Surrogate-model predictions for materials that may not exist.

At the ML-r²SCAN+rVV10 level, SiO2–WO3 glass (92 mol% SiO2, 8 mol% WO3) (remark: a learned potential made the glass) shows an elastic modulus (E) of 63 GPa.

According to ML-r²SCAN+rVV10, a-Hf23.9Ba16.6O50N9.5 (remark: a learned potential made the glass) has an elastic modulus (E) of 76 GPa.

At the ML-r²SCAN level, FeWTaP metallic glass (atomic ratio Fe:W:Ta:P = 84:5:5:6) (remark: a learned potential made the glass; the modulus is about 15% above a fully relaxed glass's) shows an elastic modulus (E) of 151 GPa.

At the ML-r²SCAN+rVV10 level, a-Al25.7Ga17.8O39N17.5 (remark: a learned potential made the glass) shows an elastic modulus (E) of 157 GPa.

At the ML-r²SCAN+rVV10 level, a-GaGeTe (atomic ratio Ga:Ge:Te = 10:38:52) (remark: a learned potential made the glass) shows an elastic modulus (E) of 29.6 GPa.

At the ML-r²SCAN+rVV10 level, a-La33.5Te5.4O61.1 (remark: a learned potential made the glass) shows an elastic modulus (E) of 70 GPa.

According to ML-r²SCAN+rVV10, a-NiH (atomic ratio Ni:H = 76:24, ρ = 2.753 g/cm³) (remark: a learned potential made the glass) has an elastic modulus (E) of 219 GPa.

At the ML-r²SCAN+rVV10 level, a-Hf19Zr8.7Ti5.7O66.7 (remark: a learned potential made the glass) shows an elastic modulus (E) of 143 GPa.

At the ML-r²SCAN+rVV10 level, a-Ta22.7Ge4.1Ti2.7O70.5 (remark: a learned potential made the glass) shows an elastic modulus (E) of 89 GPa.

According to ML-r²SCAN+rVV10, a-Zn34.3Ge5.9Si2.7Ga2.3O54.9 (remark: a learned potential made the glass) has an elastic modulus (E) of 87 GPa.

According to ML-r²SCAN+rVV10, a-Sn23B12.4O64.6 (remark: a learned potential made the glass) has an elastic modulus (E) of 102 GPa.

At the ML-r²SCAN+rVV10 level, a-Hf27.6Nb4.9O67.5 (remark: a learned potential made the glass) shows an elastic modulus (E) of 141 GPa.

At the ML-r²SCAN+rVV10 level, a-Zn31.5Ge9.8In3.1O55.7 (remark: a learned potential made the glass) shows an elastic modulus (E) of 87 GPa.

According to ML-r²SCAN+rVV10, amorphous Si51Nb47B2 oxide (remark: a learned potential made the glass) has an elastic modulus (E) of 58 GPa.

At the ML-r²SCAN+rVV10 level, amorphous Te67S18Al15 oxide (remark: a learned potential made the glass) shows an elastic modulus (E) of 47.9 GPa.

According to ML-r²SCAN, CoNaGaB metallic glass (atomic ratio Co:Na:Ga:B = 63:11:7:19) (remark: a learned potential made the glass; the modulus is about 15% above a fully relaxed glass's) has an elastic modulus (E) of 111 GPa.

At the ML-r²SCAN+rVV10 level, a-Si17.5Al13.5B5.5O63.5 (remark: a learned potential made the glass) shows an elastic modulus (E) of 73 GPa.

According to ML-r²SCAN+rVV10, amorphous Ge18Sb19Se42Te21 (remark: a learned potential made the glass) has an elastic modulus (E) of 18.5 GPa.

At the ML-r²SCAN+rVV10 level, a-B31Al5.7Mg4.1O59.2 (remark: a learned potential made the glass) shows an elastic modulus (E) of 46.5 GPa.

According to ML-r²SCAN+rVV10, a-SiTeSe (atomic ratio Si:Te:Se = 7:45:48) (remark: a learned potential made the glass) has an elastic modulus (E) of 16.0 GPa.

At the ML-r²SCAN level, WNiGe metallic glass (atomic ratio W:Ni:Ge = 66:12:22) (remark: a learned potential made the glass; the modulus is about 15% above a fully relaxed glass's) shows an elastic modulus (E) of 178 GPa.

At the ML-r²SCAN+rVV10 level, a-Si31.9B5.4Y1.6O34.8N26.3 (remark: a learned potential made the glass) shows an elastic modulus (E) of 128 GPa.

At the ML-r²SCAN+rVV10 level, a-Al15.3Si14.1Sr9.8O60.9 (remark: a learned potential made the glass) shows an elastic modulus (E) of 76 GPa.

According to ML-r²SCAN+rVV10, a-B16.7Sn10.6Al10.6O62.1 (remark: a learned potential made the glass) has an elastic modulus (E) of 95 GPa.